Surrogate-model predictions

When one Ni atom in an interstitial position and the Al monovacancy side by side in alpha-Al2O3 (space group R-3c) is calculated with ML-predicted HSE06 (remark: shallow levels aren't counted), the transition level above valence band (0/-1) is 1.74 eV.

When the N_i-Ti_i pair in tetragonal SrTiO3 is calculated with surrogate HSE06, the complex binding energy, N_i(+3) + Ti_i(+4) → N_i–Ti_i(+7) is -0.21 eV.

When the nearest-neighbour pair of a single Be interstitial and substitutional Te on the As site in zinc-blende GaAs is calculated with estimated HSE06, the energy lowering upon pairing, Te_As(+1) + Be_i(+2) → Te_As–Be_i(+3) is -0.81 eV.

When the Se_Sb substitutional defect immediately neighbouring the Se-on-Sb substitution in zinc-blende GaSb is calculated with surrogate HSE06, the binding energy, neutral complex from neutral partners is 0.1 eV.

When Pd on Si's site next to interstitial O in zinc-blende SiGe (space group F-43m) (an ordered alloy) is calculated with ML-predicted HSE06 (remark: shallow levels aren't counted), the (0/-1) level measured from the valence band maximum is 0.52 eV.

We ran estimated HSE06 on chlorine at a fluorine site paired with a selenium atom occupying a fluorine site in cubic CaF2 (remark: shallow levels aren't counted) and found that its +5/+4 level relative to the VBM is 0.38 eV.

When P migration by the vacancy mechanism in TiO2 (space group I41/amd) (anatase, on O's site, paired with a vacancy of O, charge +1) is calculated with ML-r2SCAN, the migration barrier is 2.04 eV.

When a complex of Ba in place of one Hf atom and a Mn atom at an interstitial site in monoclinic HfO2 is calculated with estimated HSE06 (remark: shallow levels aren't counted), the transition level above valence band (0/-1) is 3.27 eV.